# Values estimated by a neural network (not first-principles results)

formula & symmetry & theory & reflectance (650 nm) [%] \\
\hline
Sr2Ag4ZnGe3 & P-4m2, tetragonal & ML-DFT (r2SCAN) & 64.7 \\
MgZn2Al & P4/mmm, tetragonal & ML-DFT (r2SCAN) & 82.8 \\
PdRhZn & Cmcm & ML-DFT (r2SCAN) & 64.9 \\
MgTiRh2 & Fm-3m, cubic & ML-DFT (r2SCAN) & 51.8 \\
Fe3SiGePt2 & C2/m, monoclinic & ML-DFT (r2SCAN) & 56.1 \\
MgPt6Sb & P4/mmm, tetragonal & ML-DFT (r2SCAN) & 60.4 \\
CaY3Al3Ga2 & P4_2/mmc, tetragonal & ML-DFT (r2SCAN) & 54.8 \\
Y2Pt3AuGe4 & P-4m2, tetragonal & ML-DFT (r2SCAN) & 51.5 \\
LaMgZr2Re2IrRh2 & P4/nmm & ML-DFT (r2SCAN) & 54.3 \\
ordered VZn3In1.5Ga0.5 & Fm-3m, cubic & ML-DFT (r2SCAN) & 56.3 \\
Sr2In7Si & P-4m2, tetragonal & ML-DFT (r2SCAN) & 59.8 \\
LaOIr & Imma, orthorhombic & ML-DFT (r2SCAN) & 46.5 \\
Dy6Hf4Nb2Al3Si10 & P6/m, hexagonal & ML-DFT (r2SCAN) & 50.4 \\
La2MoAu & Amm2, orthorhombic & ML-DFT (r2SCAN) & 59.9 \\
Hf5AgAu2 & I4/mcm, tetragonal & ML-DFT (r2SCAN) & 58.4 \\
Y2Ni3Sn4 & Cmce, orthorhombic & ML-DFT (r2SCAN) & 51.0 \\